# Learned estimates of DFT results (not calculations)

* cubic Zn3SrO4 (#221): ML-r²SCAN0 density 6.23 g/cm³